Estimates for ideal, clean interfaces

According to ML-r2SCAN+rVV10, P-4m2 Ga2AsP(001) [zincblende (100)] on F-43m GaAs(100) has an interfacial work of separation of 2.8 J m-2. According to ML-r2SCAN+rVV10, Ni₂Ge(100)/NdZn(100) has an interfacial work of separation of 3.3 J m-2. At the ML-r2SCAN+rVV10 level, TbAs(100)/Ni₃Ge(100) shows an interfacial work of separation of 2.9 J m-2. At the ML-r2SCAN+rVV10 level, WC(101̄0)/YGe(111) shows an interfacial work of separation of 2.9 J m-2. At the ML-r2SCAN+rVV10 level, PtSe₂(0001)/ScAlO₃(110) (remark: this method failed a lab check: work of separation) shows an interfacial work of separation of 0.4 J m-2. At the ML-r2SCAN+rVV10 level, C2/m NbAs2(10-1) on R-3c Ti2O3(11-20) shows an interfacial work of separation of 1.2 J m-2. At the ML-r2SCAN+rVV10 level, P63/mmc Zn(10-10) on Pm-3n Nb3Au(100) shows an interfacial work of separation of 3.2 J m-2. According to ML-r2SCAN+rVV10, P63/mmc Zn(0001) on Cmcm Sr2Ta2O7(010) (remark: this method failed a lab check: work of separation) has an interfacial work of separation of 0.5 J m-2. At the ML-r2SCAN+rVV10 level, Ir(001) on Li3PO4(010) (lithiophosphate structure) (remark: this method failed a lab check: a work of adhesion's change between two substrates) shows an interfacial work of separation of 1 J m-2. According to ML-r2SCAN+rVV10, AlO₂H(100)/AuBr(001) has an interfacial work of separation of 0.2 J m-2. At the ML-r2SCAN+rVV10 level, TaNi₂(112)/Pm(0001) shows an interfacial work of separation of 3.7 J m-2. At the ML-r2SCAN+rVV10 level, B₆O(011̄2)/KLaO₂(101̄4) shows an interfacial work of separation of 1.5 J m-2. At the ML-r2SCAN+rVV10 level, Mo(110)/MgO₂H₂(0001) (remark: this method failed a lab check: work of separation) shows an interfacial work of separation of 0.4 J m-2. At the ML-r2SCAN+rVV10 level, I41/amd Sn(100) on Pm-3m AuZn(110) shows an interfacial work of separation of 1.4 J m-2. According to ML-r2SCAN+rVV10, P63/mmc Ti2InN(0001) on Pm-3m MgAu(111) has an interfacial work of separation of 3.3 J m-2. At the ML-r2SCAN+rVV10 level, Pm-3m LaPb3(100) on Fm-3m CaO(100) (remark: this method failed a lab check: work of separation) shows an interfacial work of separation of 1 J m-2.